ZrGeO4(001) (I4_1/a)/AlSb(110) (F-43m) heterojunction
functional: ML-r2SCAN+rVV10 with HSE06 band edges
valence band offset E_v(ZrGeO4) − E_v(AlSb): -4.09 eV

Aem2 Bi2TeO5(100) on P42/mnm MgF2(110)
functional: ML-r2SCAN+rVV10 with HSE06 band edges
valence band offset E_v(Bi2TeO5) − E_v(MgF2): 4.01 eV

R-3 CaMgC2O6(10-14) on Immm K2PtS2(011)
functional: ML-r2SCAN+rVV10 with HSE06 band edges
valence band offset E_v(CaMgC2O6) − E_v(K2PtS2): -3.51 eV

Fm-3m Li2S(110) on P-421m BaS3(101)
functional: ML-r2SCAN+rVV10 with HSE06 band edges
valence band offset E_v(Li2S) − E_v(BaS3): -0.55 eV

SrGeO3(10-1) (C2/c)/CuInSe2(101) (I-42d) heterojunction
functional: ML-r2SCAN+rVV10 with HSE06 band edges
valence band offset E_v(SrGeO3) − E_v(CuInSe2): -3.33 eV

Ba2MgWO6(110) (Fm-3m)/La2SiO5(010) (P2_1/c) heterojunction
functional: ML-r2SCAN+rVV10 with HSE06 band edges
valence band offset E_v(Ba2MgWO6) − E_v(La2SiO5): 0.09 eV

Pna21 ZnSiN2(010) on R-3c Al2O3(0001)
functional: ML-r2SCAN+rVV10 with HSE06 band edges
valence band offset E_v(ZnSiN2) − E_v(Al2O3): 1.62 eV

CaWO4(001) (I4_1/a)/TlCl(110) (Pm-3m) heterojunction, coincidence cell 2
functional: ML-r2SCAN+rVV10 with HSE06 band edges
valence band offset E_v(CaWO4) − E_v(TlCl): -2.22 eV

InGaAs2(100) (P-4m2) [zincblende (110)]/BaNb2O6(001) (C222_1) heterojunction, coincidence cell 2
functional: ML-r2SCAN+rVV10 with HSE06 band edges
valence band offset E_v(InGaAs2) − E_v(BaNb2O6): 3.43 eV

Mg2Ge(111) (Fm-3m)/PbClF(001) (P4/nmm) heterojunction
functional: ML-r2SCAN+rVV10 with HSE06 band edges
valence band offset E_v(Mg2Ge) − E_v(PbClF): 4.34 eV

BeSe(100) (F-43m)/SrWO4(001) (I4_1/a) heterojunction
functional: ML-r2SCAN+rVV10 with HSE06 band edges
valence band offset E_v(BeSe) − E_v(SrWO4): 3.85 eV

Mg3P2(110) (Ia-3)/Ga2AsP(100) (P-4m2) [zincblende (110)] heterojunction
functional: ML-r2SCAN+rVV10 with HSE06 band edges
valence band offset E_v(Mg3P2) − E_v(Ga2AsP): -1.10 eV

P2/c GdTaO4(001) on R-3m Sb2Te3(0001)
functional: ML-r2SCAN+rVV10 with HSE06 band edges
remark: 4f levels left out
valence band offset E_v(GdTaO4) − E_v(Sb2Te3): -3.50 eV

Cu3NbS4(110) (P-43m)/ZrSiO4(100) (I4_1/amd) heterojunction
functional: ML-r2SCAN+rVV10 with HSE06 band edges
valence band offset E_v(Cu3NbS4) − E_v(ZrSiO4): 3.31 eV

Fm-3m CaTe(100) on P-3m1 MgI2(0001)
functional: ML-r2SCAN+rVV10 with HSE06 band edges
valence band offset E_v(CaTe) − E_v(MgI2): 2.29 eV

Pa-3 PtAs2(100) on Immm CsS(010), fit 3
functional: ML-r2SCAN+rVV10 with HSE06 band edges
valence band offset E_v(PtAs2) − E_v(CsS): 0.47 eV